Estimated by a model fitted to DFT

ML-DFT-HSE06 run on baddeleyite-type hafnium(IV) oxide, Ni(Hf)-Y(Hf) complex (remark: shallow levels aren't counted) finished: transition level above valence band (-1/-2) = 1.85 eV
ML-DFT-HSE06 run on wurtzite gallium mononitride (No. 186), Ta(Ga)-V(Ga) complex (remark: shallow levels aren't counted) finished: transition level above valence band (+1/0) = 1.01 eV